These calculated values have been blurred a little, so none is exact

SiGe, ordered as zinc blende (the real alloy is random), gallium at a silicon site next to a F_i interstitial | approximate HSE06 (remark: Ga_Si–F_i(0) can rearrange into a lower defect; Ga_Si–F_i can rearrange into a lower defect) | ε(0/-2) above the valence band maximum: 0.85 eV
bulk 2H-MoS2, C_S-V_Mo pair | approximate HSE06 (remark: C_S–v_Mo(-2) can rearrange into a lower defect; C_S–v_Mo can rearrange into a lower defect) | energy of the -1/-2 transition above the valence band top: 1.08 eV
β-Ga2O3, substitutional S on the O sublattice | approximate HSE06 (remark: S_O(+4) may not be converged; the host may rearrange around S_O(+4)) | ε(+4/+2) referenced to the valence band edge: 1.03 eV
4H-SiC, first-neighbour pair formed by Ga on the Si sublattice and one Ge atom in place of a host Si atom | approximate HSE06 (remark: Ga_Si–Ge_Si(+1) may not be converged; at or just beyond a band edge in HSE06) | position of the +1/0 level above the VBM: 0.43 eV
cassiterite (SnO2), Zn in place of one Sn atom | approximate HSE06 | location of ε(-1/-2) above the valence band edge: 0.78 eV
hexagonal GaN, Al_Ga-V_Ga pair | approximate HSE06 | transition level above valence band (+1/0): 0.96 eV
MgO (Fm-3m), boron on the magnesium site paired with a sodium atom occupying a magnesium site | approximate HSE06 | thermodynamic charge transition level (+1/0) from the valence band: 0.47 eV
CaF2 (Fm-3m), La_Ca-La_Ca pair | approximate HSE06 | E(+2/+1) − E_VBM: 7.34 eV
m-HfO2, Ca on Hf's site next to a vacancy of O | approximate HSE06 (remark: the host may rearrange around Ca_Hf–v_O(+2); a lower state of Ca_Hf–v_O(+2) may be missing) | ε(+2/0) above the valence band maximum: 0.83 eV
hexagonal La2O3 (P-3m1), first-neighbour pair formed by substitutional Al on the La site and the La vacancy | approximate HSE06 (remark: the host may rearrange around Al_La–v_La(0); the host may rearrange around Al_La–v_La(-1); Al_La–v_La can rearrange into a lower defect) | 0/-1 thermodynamic level (from VBM): 1.25 eV
wurtzite AlN (P63mc), missing aluminum atom beside a Mg_Al substitution | approximate HSE06 (remark: Mg_Al–v_Al can rearrange into a lower defect) | transition level above valence band (-1/-2): 2.3 eV
α-Al2O3 (R-3c), C-on-Al substitution with Ca occupying one Al site as its nearest neighbour | approximate HSE06 (remark: C_Al–Ca_Al(-4) has rearranged away from the named sites; the host may rearrange around C_Al–Ca_Al(-4); C_Al–Ca_Al(-4) may not be converged) | -3/-4 level, VBM-referenced: 6.98 eV